Cu2CdGeSe2S2 (Fmm2), B on Ge's site by ML-r²SCAN with HSE06 band edges (remark: further charges may be stable) -> transition level below conduction band (0/-1) 1.15 eV
BAs (F-43m, cubic), C_As defect by ML-r²SCAN with HSE06 band edges (remark: further charges may be stable) -> transition level below conduction band (0/-1) 1.80 eV